Estimates for ideal, clean interfaces

At the ML-r2SCAN+rVV10 level, F-43m ThNiSn(110) on R-3 CaSnO3(10-14) shows a work of separation of 2.25 J/m².
According to ML-r2SCAN+rVV10, β-Mo2N(101) on AlB2-type YSi2(10-11) has a work of separation of 3.89 J/m².
According to ML-r2SCAN+rVV10, hexagonal Ti(10-11) on orthorhombic SrCO3(001) (remark: this method failed a lab check: work of separation) has a work of separation of 1.59 J/m².
At the ML-r2SCAN+rVV10 level, rock-salt ThSe(100) on cubic HfO2(111) (remark: this method failed a lab check: work of separation) shows a work of separation of 1.15 J/m².
According to ML-r2SCAN+rVV10, the NiSi2(111)/Nb(110) interface (remark: this method has passed no lab check, and failed one on pairs that react) has a work of separation of 3.63 J/m².
At the ML-r2SCAN+rVV10 level, Pnma NiGe(101) on Pm-3m ScRh3(110) shows a work of separation of 3.88 J/m².
At the ML-r2SCAN+rVV10 level, the IrO2(101)/Mg(0001) interface (remark: this method has passed no lab check, and failed one on pairs that react) shows a work of separation of 4.02 J/m².
According to ML-r2SCAN+rVV10, cubic Fe(110) on tetragonal CuInS2(101) (remark: this method failed a lab check: work of separation) has a work of separation of 2.06 J/m².
According to ML-r2SCAN+rVV10, tetragonal Pd4S(100) on rutile IrO2(100) has a work of separation of 2.26 J/m².
According to ML-r2SCAN+rVV10, bcc Nb(100) on rhombohedral MgTiO3(01-12) (remark: this method failed a lab check: work of separation) has a work of separation of 2.22 J/m².
At the ML-r2SCAN+rVV10 level, bcc K(111) on D022 NbGa3(101) shows a work of separation of 1.12 J/m².
According to ML-r2SCAN+rVV10, rutile IrO2(110) on A15 Nb3Au(111) has a work of separation of 4.83 J/m².
At the ML-r2SCAN+rVV10 level, Imm2 Cu2SnTe3(010) on F-43m TiNiSn(110) (remark: this method failed a lab check: work of separation) shows a work of separation of 2.32 J/m².
At the ML-r2SCAN+rVV10 level, Fm-3m Pd(111) on P63/mmc BaAgSb(11-20) (remark: this method failed a lab check: work of separation) shows a work of separation of 2.43 J/m².
According to ML-r2SCAN+rVV10, K(110) on SnO2(100) (rutile structure) (remark: this method failed a lab check: a work of adhesion's change between two substrates) has a work of separation of 1.44 J/m².
According to ML-r2SCAN+rVV10, tetragonal NbAs(103) on tetragonal Ca3BN3(110) (remark: this method failed a lab check: work of separation) has a work of separation of 1.08 J/m².
According to ML-r2SCAN+rVV10, P63/mmc Sr(10-10) on P6/mmm NdGa2(0001) has a work of separation of 1.91 J/m².
According to ML-r2SCAN+rVV10, fcc Ni(111) on rutile IrO2(100) has a work of separation of 2.88 J/m².
At the ML-r2SCAN+rVV10 level, P-3m1 Ni2In3(0001) on P63mc Ru7B3(0001) shows a work of separation of 3.36 J/m².
According to ML-r2SCAN+rVV10, monoclinic Cu2SiSe3(010) on fluorite CaF2(110) has a work of separation of 0.89 J/m².
At the ML-r2SCAN+rVV10 level, hexagonal Ru(0001) on cubic CoSi(111) shows a work of separation of 4.37 J/m².
According to ML-r2SCAN+rVV10, Tl(0001) on TaC(110) (rock salt structure) (remark: this method has passed no lab check, and failed one on pairs that react) has a work of separation of 1.93 J/m².
At the ML-r2SCAN+rVV10 level, the Na2O(111)/Au(001) interface (remark: this method failed a lab check: a work of adhesion's change between two substrates) shows a work of separation of 0.74 J/m².
According to ML-r2SCAN+rVV10, hexagonal Tc(0001) on orthorhombic Y4C5(100) has a work of separation of 2.16 J/m².
At the ML-r2SCAN+rVV10 level, fcc Ag(111) on B20 PdGa(100) shows a work of separation of 2.04 J/m².
According to ML-r2SCAN+rVV10, NaTl-type LiGa(100) on cubic TiPtGe(100) (remark: this method failed a lab check: work of separation) has a work of separation of 2.53 J/m².
According to ML-r2SCAN+rVV10, hexagonal MgB2(10-11) on cubic ZrN(100) has a work of separation of 1.73 J/m².
At the ML-r2SCAN+rVV10 level, hexagonal AlB2(10-11) on pyrite-type PdAs2(110) shows a work of separation of 1.88 J/m².
At the ML-r2SCAN+rVV10 level, cubic ThN(110) on tetragonal Nb5Si3(101) shows a work of separation of 3.16 J/m².
According to ML-r2SCAN+rVV10, hexagonal Tc(10-11) on cubic PtAl(110) has a work of separation of 4.09 J/m².
According to ML-r2SCAN+rVV10, orthorhombic ScGe(010) on proustite Ag3AsS3(11-20) (remark: this method failed a lab check: work of separation) has a work of separation of 1.32 J/m².
At the ML-r2SCAN+rVV10 level, tetragonal NbP(101) on cubic Li2S(111) (remark: this method failed a lab check: work of separation) shows a work of separation of 0.49 J/m².